According to ML-HSE, the (101) surface of BaH2 (space group Pnma) (from the bulk band edges) has an ionization potential (IP) of 4.9 eV.

At the ML-r2SCAN on a learned potential's paths level, $\mathrm{V_{Zn}}$ migration in ZnCrY$_{2}$ (space group Pna2$_{1}$) (path: the easiest) shows an E$_{m}$ of 0.9 eV.